melt-quenched amorphous Si₀.₃₅Y₀.₃₂Al₀.₃₃O₁.₆₇₅ by ML-HSE06 (remark: a learned potential made the glass) => estimated E_gap (incl. tail states) 5.6 eV
melt-quenched amorphous Al₀.₇₇Si₀.₀₈Y₀.₀₈Ti₀.₀₇O₁.₅₇ by ML-r²SCAN (remark: a learned potential made the glass) => estimated E_gap (incl. tail states) 3.3 eV
melt-quenched amorphous titanium silicon tantalum oxynitride (Si/(Ti+Si+Ta) = 0.3, Ta/(Ti+Si+Ta) = 0.09, N/(N+O) = 0.06) by ML-r²SCAN (remark: a learned potential made the glass) => estimated E_gap (incl. tail states) 2.6 eV
amorphous Si21S14Se65 by ML-r2SCAN+D3 (remark: a learned potential made the glass) => estimated electronic band gap ignoring tail states 2.1 eV
amorphous Si86Al14 oxynitride with 36% N by ML-r²SCAN (remark: a learned potential made the glass) => estimated E_gap (incl. tail states) 3.8 eV
melt-quenched amorphous silicon aluminum strontium oxynitride (Al/(Si+Al+Sr) = 0.26, Sr/(Si+Al+Sr) = 0.09, N/(N+O) = 0.05) by ML-HSE06 (remark: a learned potential made the glass) => estimated E_gap (incl. tail states) 5.1 eV
melt-quenched amorphous silicon lanthanum oxynitride (La/(Si+La) = 0.33, N/(N+O) = 0.28) by ML-HSE06 (remark: a learned potential made the glass) => estimated E_gap (incl. tail states) 4.5 eV
melt-quenched amorphous silicon aluminum oxynitride (Al/(Si+Al) = 0.48, N/(N+O) = 0.1) by ML-HSE06 (remark: a learned potential made the glass) => estimated E_gap (incl. tail states) 4.9 eV
melt-quenched amorphous Si₀.₁₉Sb₀.₀₆Te₀.₅₆S₀.₁₉ by ML-r2SCAN+D3 (remark: a learned potential made the glass) => estimated electronic band gap ignoring tail states 1.3 eV
amorphous As90Sc10 oxynitride with 22% N by ML-r²SCAN (remark: a learned potential made the glass) => estimated E_gap (incl. tail states) 2.6 eV
melt-quenched amorphous Ge₀.₀₆As₀.₃₃Se₀.₁₂S₀.₄₉ by ML-r2SCAN+D3 (remark: a learned potential made the glass) => estimated electronic band gap ignoring tail states 2.1 eV
amorphous 72.6SiO2·13.7Ta2O5·5.4Al2O3·8.3HfO2 by ML-HSE06 (remark: a learned potential made the glass) => estimated E_gap (incl. tail states) 5.1 eV
amorphous Si83Sc17 oxide by ML-r²SCAN (remark: a learned potential made the glass) => estimated E_gap (incl. tail states) 4.6 eV
amorphous Sb26Si12Te37Se25 by ML-r2SCAN+D3 (remark: a learned potential made the glass) => estimated electronic band gap ignoring tail states 1.4 eV
amorphous Ta55Sb45 oxynitride with 33% N by ML-r²SCAN (remark: a learned potential made the glass) => estimated E_gap (incl. tail states) 2.3 eV
amorphous Si24S76 by ML-r2SCAN+D3 (remark: a learned potential made the glass) => estimated electronic band gap ignoring tail states 3.0 eV
melt-quenched amorphous Si₀.₁₅Sb₀.₁₁S₀.₇₄ by ML-HSE06 (remark: a learned potential made the glass) => estimated electronic band gap ignoring tail states 2.8 eV
melt-quenched amorphous Si₀.₀₉Sb₀.₁₅Te₀.₅Se₀.₂₆ by ML-r2SCAN+D3 (remark: a learned potential made the glass) => estimated electronic band gap ignoring tail states 1.1 eV
melt-quenched amorphous silicon lanthanum yttrium titanium oxynitride (La/(Si+La+Y+Ti) = 0.37, Y/(Si+La+Y+Ti) = 0.16, Ti/(Si+La+Y+Ti) = 0.05, N/(N+O) = 0.37) by ML-HSE06 (remark: a learned potential made the glass) => estimated E_gap (incl. tail states) 3.8 eV
melt-quenched amorphous titanium gallium oxynitride (Ga/(Ti+Ga) = 0.43, N/(N+O) = 0.39) by ML-r²SCAN (remark: a learned potential made the glass) => estimated E_gap (incl. tail states) 2.2 eV
amorphous Ge41Mg27Ta26Al6 oxynitride with 24% N by ML-HSE06 (remark: a learned potential made the glass) => estimated E_gap (incl. tail states) 3.8 eV
melt-quenched amorphous Si₀.₇₄Sr₀.₂₆O₁.₇₄ by ML-HSE06 (remark: a learned potential made the glass) => estimated E_gap (incl. tail states) 5.4 eV
melt-quenched amorphous As₀.₅₆Se₀.₃₂S₀.₁₂ by ML-r2SCAN+D3 (remark: a learned potential made the glass) => estimated electronic band gap ignoring tail states 1.6 eV
melt-quenched amorphous Ga₀.₁₇Ge₀.₅As₀.₁₂Se₀.₂₁ by ML-HSE06 (remark: a learned potential made the glass) => estimated electronic band gap ignoring tail states 1.7 eV
melt-quenched amorphous Al₀.₆₃Si₀.₂₁Ti₀.₁₆O₁.₆₈₅ by ML-r²SCAN (remark: a learned potential made the glass) => estimated E_gap (incl. tail states) 3.2 eV
melt-quenched amorphous As₀.₂₄Sb₀.₁₇Te₀.₅₉ by ML-r2SCAN+D3 (remark: a learned potential made the glass) => estimated electronic band gap ignoring tail states 0.9 eV
melt-quenched amorphous Ga₀.₂₆Ge₀.₃₁Te₀.₀₇Se₀.₃₆ by ML-r2SCAN+D3 (remark: a learned potential made the glass) => estimated electronic band gap ignoring tail states 1.5 eV
melt-quenched amorphous Ta₀.₅₃Al₀.₄₇O₂.₀₃ by ML-r²SCAN (remark: a learned potential made the glass) => estimated E_gap (incl. tail states) 3.8 eV
melt-quenched amorphous silicon scandium yttrium oxynitride (Sc/(Si+Sc+Y) = 0.25, Y/(Si+Sc+Y) = 0.24, N/(N+O) = 0.22) by ML-HSE06 (remark: a learned potential made the glass) => estimated E_gap (incl. tail states) 4.5 eV
melt-quenched amorphous As₀.₄₃Sb₀.₂₃Se₀.₃₄ by ML-r2SCAN+D3 (remark: a learned potential made the glass) => estimated electronic band gap ignoring tail states 1.3 eV
amorphous Ge21Si9As16Te46Se8 by ML-HSE06 (remark: a learned potential made the glass) => estimated electronic band gap ignoring tail states 1.5 eV
amorphous As29Ge18S37Se16 by ML-r2SCAN+D3 (remark: a learned potential made the glass) => estimated electronic band gap ignoring tail states 1.9 eV